Task: estimate the ML-HSE06 with spin–orbit coupling result for the GaPSb (62.5% Sb)/Al0.125Ga0.875As0.9375P0.0625 interface on a (001) GaAs substrate (remark: this method failed a lab check).
Answer: CBO (Al0.125Ga0.875As0.9375P0.0625 − GaP0.375Sb0.625) -0.2 eV

Task: estimate the ML-r2SCAN meta-GGA result for LaCoPt [Imma].
Answer: E_f -0.6 eV per atom

Q: What does ML-r2SCAN meta-GGA give for AsN3Si [P21] (300 K)?
A: The κ_lat without phonon-isotope scattering is 64 W/(m K).

Task: estimate the ML-HSE06 with spin–orbit coupling result for the InAlP (68.75% In)/In0.0625Al0.75Ga0.1875As interface on a (001) InAs substrate (remark: this method failed a lab check).
Answer: VBO (In0.6875Al0.3125P − In0.0625Al0.75Ga0.1875As) -0.2 eV